These calculated values have been blurred a little, so none is exact.

The predicted E<sub>bind</sub> (neutral pair from neutral constituents, energy cost of separating the pair) for a defect pair of magnesium incorporated on the aluminum sublattice and magnesium incorporated on the aluminum sublattice (Mg<sub>Al</sub>–Mg<sub>Al</sub>) in wurtzite AlN, using approximate hybrid DFT (HSE06), is about -0.16 eV.
If you need the segregation energy per defect for a Σ5(210) grain boundary in Cu (second structure) with C at interstitial site 2 and O substituted at the loose site, approximate HSE06 (Ansatz, on a learned potential's structure, coarse mesh) gives about -0.84 eV.
As for a defect pair of silicon incorporated on the gallium sublattice and an interstitial hydrogen atom (Si<sub>Ga</sub>–H<sub>i</sub>) in monoclinic Ga<sub>2</sub>O<sub>3</sub>, the E<sub>bind</sub> (neutral pair from neutral constituents, energy cost of separating the pair) with approximate hybrid DFT (HSE06) comes out at about -0.02 eV.
If approximate r2SCAN+rVV10 with HSE06 band edges is used for a PdS<sub>2</sub>/HfSe<sub>2</sub> van der Waals heterostructure, the resulting CBO (PdS<sub>2</sub> − HfSe<sub>2</sub>) is about 0.90 eV.
At the approximate hybrid DFT (HSE06) level, the E<sub>bind</sub> (C<sub>N</sub>′ + Si<sub>Ga</sub><sup>•</sup> ⇌ (C<sub>N</sub>-Si<sub>Ga</sub>)<sup>×</sup>, energy cost of separating the pair) for a defect pair of carbon incorporated on the nitrogen sublattice and silicon incorporated on the gallium sublattice (C<sub>N</sub>–Si<sub>Ga</sub>) in hexagonal GaN is 0.3 eV.
Method: approximate hybrid DFT (HSE06); property: E<sub>bind</sub> (neutral pair from neutral constituents, energy cost of separating the pair); structure: a defect pair of nitrogen incorporated on the sulfur sublattice and oxygen incorporated on the sulfur sublattice (N<sub>S</sub>–O<sub>S</sub>) in tungstenite (WS<sub>2</sub>) (P6<sub>3</sub>/mmc, no. 194) (remark: N_S–O_S(0) has its parts in two layers); value: -0.06 eV.
In this work, the E<sub>bind</sub> (In<sub>Sn</sub><sup>×</sup> + Zn<sub>Sn</sub><sup>×</sup> ⇌ (In<sub>Sn</sub>-Zn<sub>Sn</sub>)<sup>×</sup>, energy cost of separating the pair) for a defect pair of indium incorporated on the tin sublattice and zinc incorporated on the tin sublattice (In<sub>Sn</sub>–Zn<sub>Sn</sub>) in rutile SnO<sub>2</sub> (P4<sub>2</sub>/mnm, no. 136) (remark: the host may rearrange around In_Sn–Zn_Sn(0)) at the approximate PBE0 level is about 1.19 eV.
As for a defect pair of carbon incorporated on the silicon sublattice and an interstitial oxygen atom (C<sub>Si</sub>–O<sub>i</sub>) in beta-Si<sub>3</sub>N<sub>4</sub> (remark: C_Si–O_i(+2) can rearrange into a lower defect; C_Si–O_i can rearrange into a lower defect; the host may rearrange around C_Si–O_i(+2)), the metastable ε(1+/2+) − E<sub>v</sub> with approximate DFT (r2SCAN) comes out at about 0.2 eV.
System: Cu(100)/MoSi<sub>2</sub>N<sub>4</sub> monolayer (remark: this method failed a lab check: a barrier's change between two contacts, against spectra); functional: approximate r2SCAN+rVV10 with HSE06 band edges; hole injection barrier: 2.24 eV.
The approximate hybrid DFT (HSE06) prediction for the E<sub>bind</sub> (neutral pair from neutral constituents, energy cost of separating the pair) of a defect pair of barium incorporated on the hafnium sublattice and fluorine incorporated on the oxygen sublattice (Ba<sub>Hf</sub>–F<sub>O</sub>) in monoclinic HfO<sub>2</sub> (P2<sub>1</sub>/c, no. 14) (remark: the host may rearrange around Ba_Hf(0)) is about 4.42 eV.
Within the approximate DFT (r2SCAN) approximation, the upper-bound migration barrier for 3D percolation for hydrogen diffusing interstitially in β-Si<sub>3</sub>N<sub>4</sub> (+1 charge state) takes the value about 1.73 eV.
